Machine-learning estimates for known or invented materials:

## HeThTe₂ in Pbcm, orthorhombic
ML-HSE06 results
predicted band gap Eg: 1.6 eV

## CsLiPbF6 in P312, Pb on Cs's site, in the growth that favours it most
ML-r2SCAN with HSE06 band edges results
remark: further charges may be stable
E_form (EF at midgap): 0.6 eV

## KBiCr₂O₈ in I4̄m2, tetragonal
ML-r2SCAN results
hole effective mass mp*: 2.6 m₀

## glassy Al₀.₆₅La₀.₃₅O₁.₃₂₇N₀.₁₁₅
ML-r2SCAN+rVV10 results
remark: a learned potential made the glass
density: 4.5 g cm⁻³

## film of Zn (0001) on andalusite-structured Al₂SiO₅ (001)
ML-r2SCAN+rVV10 with HSE06 band edges results
Schottky barrier height for electrons: 3.2 eV

## In3AlO6 in R-3, interstitial Al
ML-r2SCAN with HSE06 band edges results
remark: further charges may be stable
(+1/0) defect level above the top of the valence band: 3.3 eV

## glassy Y₀.₈₁Zr₀.₁₆Ba₀.₀₃O₁.₀₂₅N₀.₃₆
ML-r2SCAN with HSE06's shift results
remark: a learned potential made the glass; this method failed a lab check
predicted Tauc optical gap: 3.4 eV

## monolayer TiS₃ in contact with Pb (111)
ML-r2SCAN+rVV10 results
unrelaxed work of separation W_sep: 0.5 J/m^2

## C₆H₁₄S₂Te in P1̄, triclinic
ML-r2SCAN+rVV10 results
formation energy from the elements: -0.1 eV per atom

## As₂SeS₂ in P2₁/c, monoclinic, F atom occupying a Se lattice site (FSe)
ML-r2SCAN+rVV10 with HSE06 band edges results
remark: further charges may be stable
(+1/0) defect level above the top of the valence band: 1.1 eV

## Sc2Hf2ZrSi3 in Cmcm, (312) surface
ML-r2SCAN results
WF: 3.6 eV

## largely disordered Be₃W/amorphous Al₂O₃, with 7 O/nm² at the interface
ML-r2SCAN results
remark: a learned potential made the glass; this method failed a lab check
Φm,eff: 4.2 eV

## glassy La₀.₇₁Mg₀.₁₇Sr₀.₁₂O₁.₂₃₇N₀.₀₇₉
ML-r2SCAN+rVV10 results
remark: a learned potential made the glass
density: 5.7 g cm⁻³

## Re(0001) on N-ended Ti3AlN(001) (antiperovskite structure)
ML-r2SCAN+rVV10 results
remark: this method failed a lab check
interfacial cleavage energy: 3.8 J/m^2

## glassy Ge₃₅Si₁₀S₅₅
ML-r2SCAN+D3 results
remark: a learned potential made the glass
formation energy: -0.3 eV per atom

## Ho₃Rh₂Al₃ in Cmcm, orthorhombic
ML-r2SCAN results
K0: 94 GPa